Surrogate-model predictions

[ML-predicted r2SCAN+rVV10] F-43m ZnS(110) on R-3m KNdS2(10-11): W_sep = 0.3 J/m2
[ML-predicted r2SCAN+rVV10] pyrochlore Bi₂Ir₂O₇(100)/β-Ta₂N(10-10) stack: W_sep = 5 J/m2